Calculated results with some random noise added

- alpha-quartz SiO2 (space group P3221), substitutional N on the O sublattice beside a Hf atom occupying a Si site: approximate HSE06 (remark: the host may rearrange around Hf_Si–N_O(+4); Hf_Si–N_O(+4) may not be converged; Hf_Si–N_O(+3) may not be converged) energy of the +4/+3 transition above the valence band top 0.22 eV
- periclase (MgO), nearest-neighbour configuration of one F atom in place of a host O atom and the Mg monovacancy: approximate HSE06 transition level for +1/0 relative to the VBM 0.05 eV